Estimates, from a fitted model

Hg<sub>2</sub>MgSe<sub>3</sub> -> ML-estimated dielectric constant ε_∞: 5.6
The ML-estimated formation enthalpy of cubic GaLuCo<sub>2</sub> (Fm-3m) lies near -0.29 eV/atom.
The ML-estimated Debye characteristic temperature associated with Ba<sub>0.97</sub>K<sub>0.03</sub>O<sub>2</sub> is 282 K.
pretty sure the ML-estimated band gap of trigonal Er<sub>1.95</sub>Y<sub>0.05</sub>SO<sub>2</sub> (P-3m1) is 4.82 eV